According to ML-r2SCAN with HSE06 band edges, the interface between Zr2Cu and H-terminated diamond(111) (remark: this method failed a lab check) has a Schottky barrier Φ_n of 4.30 eV. At the ML-r2SCAN with HSE06 band edges level, the interface between YB12 and Si(110), with Al segregated at the interface (remark: this method failed a lab check) shows a Schottky barrier Φ_n of 0.51 eV.